Estimates, from a fitted model

# ML-estimated E_g [electronvolts]
Sn4SO3 1.04
Bi0.9Sb1.1Se2O 0.73
CsLaTe2 2.63
TeSI6 1.58
H0.04Li0.96SbSe2 0.69
K2ZnSnSe4 2.29
CdGaSbSe 0.99
In0.6Ga0.4Se (P63/mmc) 1.37
Si0.85Se0.15O2 5.98
CsNdGeSe4 2.33
Zn0.16Mn0.84Ga2Se4 (I-42m) 2.46
Hf0.19Zn1.06Ag2.09Ge0.76Se4 1.63
ScPSe3.68S0.32 1.57
Ce8As2S15 2.11
CsCu3S2 1.62
Cu10Se4Br3 1.57